Machine-learning estimates, not calculations

formula & symmetry & system & functional & remark & result \\
\hline
wurtzite GaN & P63mc & Fe on Ga's site next to Sb on Ga's site & estimated HSE06 & - & complex binding energy with E_F at mid-gap 0.02 eV \\
corundum (Al2O3) & - & C-on-Al substitution adjacent to the Sc-on-Al substitution & surrogate HSE06 & shallow levels aren't counted & E(+1/0) − E_VBM 4.71 eV \\
4H-SiC & P6$_{3}$mc & complex of vanadium substituting for silicon and vanadium substituting for silicon & ML-predicted hybrid DFT (HSE06) & - & association energy (energy cost of separating the pair) for neutral defects 0.48 eV \\
β-Ga2O3 & - & Zn on Ga's site next to interstitial Cu & estimated HSE06 & - & charge-conserving binding energy for Zn_Ga(-1) + Cu_i(+1) → Zn_Ga–Cu_i(0) 0.76 eV \\
baddeleyite-type HfO2 & - & interstitial Cr atom and Nb at a site normally held by Hf on neighbouring sites & ML-HSE06 & - & binding energy (positive if they attract) (Nb_Hf(+1) + Cr_i(+4) → Nb_Hf–Cr_i(+5)) -0.59 eV \\
BN & - & K_B–V_B pair in charge state -5, zinc-blende & estimated r2SCAN & - & rate-limiting migration barrier 3.42 eV \\
low quartz (SiO2) & - & Fe-on-Si substitution adjacent to the Hf-on-Si substitution & ML-HSE06 & - & fixed-charge binding energy for Fe_Si(-1) + Hf_Si(0) → Fe_Si–Hf_Si(-1) -0.01 eV \\
MgO & Fm-3m & La replacing a Mg atom paired with interstitial C & surrogate HSE06 & - & pair binding energy (La_Mg(+1) + C_i(+2) → La_Mg–C_i(+3)) -0.73 eV \\
m-ZrO2 & - & Cl on O's site next to In on Zr's site & surrogate HSE06 & - & binding energy associated with Cl_O(+3) + In_Zr(-1) → Cl_O–In_Zr(+2) 1.27 eV \\
diamond cubic Si & Fd-3m & nearest-neighbor pair of an extra, interstitial carbon atom and substitutional palladium on the silicon sublattice & estimated HSE06 & - & binding energy for Pd_Si(0) + C_i(0) → Pd_Si–C_i(0) 1.6 eV \\
zinc-blende GaAs & - & molybdenum replacing a gallium atom paired with a carbon interstitial & ML-HSE06 & - & Fermi-level-dependent binding energy at the conduction band's bottom 0.88 eV \\